ML-r²SCAN gives ScCrFe (C2/m, no. 12) a phonon-limited resistivity at 300 K of 56 μΩ cm.
ML-r²SCAN predicts that Ta₆Si₂B (P4/mmm, no. 123) has a phonon-limited resistivity at 300 K of 28 μΩ cm.
ML-r²SCAN gives CrCoGe (P63/mmc) a phonon-limited resistivity at 300 K of 42 μΩ cm.
ML-r²SCAN predicts that Cr15As8P12Pd3Au2 (Pm) has a phonon-limited resistivity at 300 K of 102 μΩ cm.
ML-r²SCAN gives Y₃NbN₄ (Pm3̄m, no. 221) a phonon-limited resistivity at 300 K of 42 μΩ cm.
ML-r²SCAN gives Zr₃Sc₃AuC₂ (Pm3̄m, no. 221) a phonon-limited resistivity at 300 K of 63 μΩ cm.
ML-PBEsol with spin–orbit coupling predicts that YRhAl (Pnma, no. 62) has a phonon-limited resistivity at 300 K of 45 μΩ cm.
ML-r²SCAN gives Ca₃Pt₈As (R3m, no. 160) a phonon-limited resistivity at 300 K of 55 μΩ cm.
ML-r²SCAN predicts that Pt₂Ag₄Te (I4/mmm, no. 139) has a phonon-limited resistivity at 300 K of 12 μΩ cm.
ML-r²SCAN gives Zr₄Sb₃ (I4̄3d, no. 220) a phonon-limited resistivity at 300 K of 96 μΩ cm.
ML-r²SCAN gives LuRhSn (P-62m) a phonon-limited resistivity at 300 K of 48 μΩ cm.
ML-r²SCAN gives CaRh3C2 (P6/mmm) a phonon-limited resistivity at 300 K of 30 μΩ cm.